A fitted model's guesses for real and hypothetical materials (not calculations):

Task: estimate the ML-DFT (r2SCAN) result for a film of largely disordered CdPt on zirconia, interfacial oxygen 7 nm⁻² (remark: a learned potential made the glass; this method failed a lab check).
Answer: EWF 5.6 eV

Task: estimate the ML-DFT (r2SCAN) result for a film of V₃Ta on hafnium silicate (remark: a learned potential made the glass; this method failed a lab check).
Answer: EWF 4.1 eV

Task: estimate the ML-DFT (r2SCAN) result for a film of crystalline IrNi on zirconia (remark: a learned potential made the glass; this method failed a lab check).
Answer: EWF 4.8 eV

Task: estimate the ML-DFT (r2SCAN) result for a film of largely disordered Ba₃Zr on hafnium oxide, interfacial oxygen 2 nm⁻² (remark: a learned potential made the glass; this method failed a lab check).
Answer: EWF 3.3 eV

Q: What does ML-DFT (r2SCAN) give for a film of Al₃La on silica (remark: a learned potential made the glass; this method failed a lab check)?
A: The EWF is 3.3 eV.

Task: estimate the ML-DFT (r2SCAN) result for a film of Zr₃W on hafnium silicate, interfacial oxygen 2 nm⁻² (remark: a learned potential made the glass; this method failed a lab check).
Answer: EWF 3.9 eV

Task: estimate the ML-DFT (r2SCAN) result for a film of crystalline VTiN₂ on hafnium oxide (remark: a learned potential made the glass; this method failed a lab check).
Answer: EWF 3.9 eV

Q: What does ML-DFT (r2SCAN) give for a film of Ba₃Mg on zirconia (remark: a learned potential made the glass; this method failed a lab check)?
A: The EWF is 3.5 eV.